Surrogate-model predictions for real and hypothetical materials.

AlF<sub>31</sub>Mg<sub>7</sub>OZn<sub>8</sub> in #35 by ML-r²SCAN+rVV10 → specific heat c<sub>v</sub> at 298 K 0.735 J g⁻¹ K⁻¹
CrMnSiV in #216 by ML-DFT-r2SCAN → specific heat c<sub>v</sub> at 298 K 0.466 J g⁻¹ K⁻¹
CdCuNi<sub>2</sub>O<sub>4</sub> in #15 by ML-DFT-r2SCAN → specific heat c<sub>v</sub> at 298 K 0.461 J g⁻¹ K⁻¹
Ag<sub>2</sub>Br<sub>7</sub>NiRh in #74 by ML-r²SCAN+U → specific heat c<sub>v</sub> at 298 K 0.286 J g⁻¹ K⁻¹
Mo<sub>3</sub>Si<sub>4</sub>Y<sub>2</sub> in #62 by ML-DFT-r2SCAN → specific heat c<sub>v</sub> at 298 K 0.342 J g⁻¹ K⁻¹
Ba<sub>3</sub>CaIrO<sub>6</sub> in #167 by ML-DFT-r2SCAN → specific heat c<sub>v</sub> at 298 K 0.316 J g⁻¹ K⁻¹
Br<sub>6</sub>Li<sub>2</sub>Th in #12 by ML-r²SCAN+U → specific heat c<sub>v</sub> at 298 K 0.302 J g⁻¹ K⁻¹
Ag<sub>2</sub>FeS<sub>2</sub>SiTe<sub>2</sub> in #5 by ML-DFT-r2SCAN → specific heat c<sub>v</sub> at 298 K 0.298 J g⁻¹ K⁻¹
BaC<sub>3</sub>Ca<sub>2</sub>O<sub>9</sub> in #159 by ML-DFT-r2SCAN → specific heat c<sub>v</sub> at 298 K 0.599 J g⁻¹ K⁻¹
RbKSeO3 in P-3m1 by ML-DFT-r2SCAN → specific heat c<sub>v</sub> at 298 K 0.502 J g⁻¹ K⁻¹
CuIrO<sub>6</sub>Sr<sub>3</sub> in #167 by ML-DFT-r2SCAN → specific heat c<sub>v</sub> at 298 K 0.373 J g⁻¹ K⁻¹
La<sub>2</sub>O<sub>12</sub>Te<sub>3</sub> in #15 by ML-DFT-r2SCAN → specific heat c<sub>v</sub> at 298 K 0.373 J g⁻¹ K⁻¹
Ca<sub>3</sub>MnS<sub>2</sub>Se<sub>5</sub>SrTi in #1 by ML-r²SCAN+rVV10 → specific heat c<sub>v</sub> at 298 K 0.397 J g⁻¹ K⁻¹
H<sub>6</sub>OSe<sub>2</sub> in #7 by ML-r²SCAN+rVV10 → specific heat c<sub>v</sub> at 298 K 0.706 J g⁻¹ K⁻¹
Ag<sub>2</sub>GaI<sub>4</sub>Mn in #82 by ML-r²SCAN+rVV10 → specific heat c<sub>v</sub> at 298 K 0.229 J g⁻¹ K⁻¹
GeLiSc in #189 by ML-DFT-r2SCAN → specific heat c<sub>v</sub> at 298 K 0.531 J g⁻¹ K⁻¹